Estimated by a model fitted to DFT

ML-predicted r2SCAN+rVV10 gives the body-centered cubic potassium(110)/zinc-blende boron nitride (110) interface (remark: this method failed a lab check: work of separation) an ideal work of separation (W_sep) of 0.9 J/m2.
ML-predicted r2SCAN+rVV10 gives the Cu3Au-type HfIr3(100)/rhombohedral Pd20Te7(01-12) interface an ideal work of separation (W_sep) of 4 J/m2.
ML-predicted r2SCAN+rVV10 predicts that the hexagonal titanium diboride (10-12)/hexagonal Ru2B3(10-10) interface has an ideal work of separation (W_sep) of 4.9 J/m2.
ML-predicted r2SCAN+rVV10 gives Co(0001) on SrO(001) (rock salt structure) (remark: this method failed a lab check: a work of adhesion's change between two substrates) a separation work of 1 J/m2.
ML-predicted r2SCAN+rVV10 gives the tetragonal Hf3Si2(110)/CsCl-type TiTc(110) interface an ideal work of separation (W_sep) of 4.7 J/m2.
ML-predicted r2SCAN+rVV10 gives the cubic cesium lead chloride (100)/B2 thallium chloride (100) interface an ideal work of separation (W_sep) of 0.4 J/m2.
ML-predicted r2SCAN+rVV10 gives the orthorhombic distrontium silicide (100)/orthorhombic Cs2P3(001) interface an ideal work of separation (W_sep) of 0.4 J/m2.
ML-predicted r2SCAN+rVV10 predicts that Pmmn Cu3Sn(001) on Fm-3m Ni(110) has an ideal work of separation (W_sep) of 3.2 J/m2.
ML-predicted r2SCAN+rVV10 gives the orthorhombic YGe(010)/hcp erbium(0001) interface an ideal work of separation (W_sep) of 2.5 J/m2.
ML-predicted r2SCAN+rVV10 predicts that the cubic scandium trialuminide (100)/orthorhombic strontium hafnate (010) interface (remark: this method failed a lab check: work of separation) has an ideal work of separation (W_sep) of 1.8 J/m2.
ML-predicted r2SCAN+rVV10 gives the fcc copper(111)/orthorhombic molybdenum digermanide (100) interface an ideal work of separation (W_sep) of 2.9 J/m2.
ML-predicted r2SCAN+rVV10 predicts that the body-centered cubic radium(110)/hexagonal Ti2InN(0001) interface has an ideal work of separation (W_sep) of 1.5 J/m2.
ML-predicted r2SCAN+rVV10 gives the orthorhombic Y3Ge5(010)/face-centered cubic platinum(111) interface an ideal work of separation (W_sep) of 3.5 J/m2.
ML-predicted r2SCAN+rVV10 gives the body-centered cubic tungsten(111)/orthorhombic Cu2SnTe3(101) interface an ideal work of separation (W_sep) of 2.9 J/m2.
ML-predicted r2SCAN+rVV10 gives the face-centered cubic aluminum(111)/MgCu2-type YNi2(110) interface an ideal work of separation (W_sep) of 3.6 J/m2.
ML-predicted r2SCAN+rVV10 predicts that the hexagonal zirconium(10-11)/cubic cesium fluoride (110) interface (remark: this method failed a lab check: work of separation) has an ideal work of separation (W_sep) of 1.2 J/m2.
ML-predicted r2SCAN+rVV10 predicts that the hexagonal cadmium(0001)/cubic potassium chloride (100) interface (remark: this method failed a lab check: work of separation) has an ideal work of separation (W_sep) of 0.3 J/m2.
ML-predicted r2SCAN+rVV10 gives the tetragonal Ti5Se4(100)/trigonal Co2AlSi2(0001) interface an ideal work of separation (W_sep) of 1.2 J/m2.
ML-predicted r2SCAN+rVV10 predicts that the cubic LaPt2(100)/oP10-CrB4(101) interface has an ideal work of separation (W_sep) of 3.1 J/m2.
ML-predicted r2SCAN+rVV10 gives the cubic lanthanum monotelluride (100)/orthorhombic scandium monosilicide (010) interface an ideal work of separation (W_sep) of 0.9 J/m2.
ML-predicted r2SCAN+rVV10 gives the hexagonal LiPd(10-10)/monoclinic niobium diarsenide (10-1) interface an ideal work of separation (W_sep) of 2.4 J/m2.
ML-predicted r2SCAN+rVV10 predicts that the cubic cadmium sulfide (110)/cubic zinc aluminate (110) interface has an ideal work of separation (W_sep) of 1 J/m2.
ML-predicted r2SCAN+rVV10 predicts that Pa-3 CuS2(100) on Cmce LaOS(201) (remark: this method failed a lab check: work of separation) has an ideal work of separation (W_sep) of 0.6 J/m2.
ML-predicted r2SCAN+rVV10 predicts that the cubic LaNi2(111)/face-centered cubic aluminum(111) interface has an ideal work of separation (W_sep) of 2.6 J/m2.
ML-predicted r2SCAN+rVV10 predicts that the hexagonal molybdenum monocarbide (10-10)/hexagonal manganese arsenide (10-10) interface has an ideal work of separation (W_sep) of 2.3 J/m2.
ML-predicted r2SCAN+rVV10 predicts that strontium(111) bonded to osmium dioxide (101) (rutile type) (remark: this method has passed no lab check, and failed one on pairs that react) has a separation work of 2.6 J/m2.
ML-predicted r2SCAN+rVV10 predicts that the monoclinic Ta2Se3(10-1)/face-centered cubic palladium(110) interface has an ideal work of separation (W_sep) of 1.7 J/m2.
ML-predicted r2SCAN+rVV10 gives the cubic zirconium nitride (100)/rhombohedral nickel carbide (10-14) interface an ideal work of separation (W_sep) of 3.4 J/m2.
ML-predicted r2SCAN+rVV10 gives the hexagonal tantalum disilicide (10-10)/tetragonal tungsten monoboride (001) interface an ideal work of separation (W_sep) of 3.5 J/m2.
ML-predicted r2SCAN+rVV10 predicts that P4/mmm TiAlN2(001) [rock salt (100)] on P4/nmm SnO(001) (remark: this method failed a lab check: work of separation) has an ideal work of separation (W_sep) of 0.8 J/m2.
ML-predicted r2SCAN+rVV10 predicts that the cubic BaNbO3(100)/orthorhombic Y3Ge5(001) interface has an ideal work of separation (W_sep) of 1.8 J/m2.
ML-predicted r2SCAN+rVV10 predicts that the orthorhombic nickel monosilicide (111)/tetragonal K2HgO2(110) interface (remark: this method failed a lab check: work of separation) has an ideal work of separation (W_sep) of 1.2 J/m2.